| Compound | Symmetry | Case | Theory | Result |
|---|---|---|---|---|
| Sr2MnSb2 | Pnma, orthorhombic | - | ML-r²SCAN+rVV10 | mean electron effective mass 0.70 m_e |
| Li14Cr2O9 (0001) surface | P-3, trigonal | from the bulk band edges | ML-HSE06 | ionization energy 3.06 eV |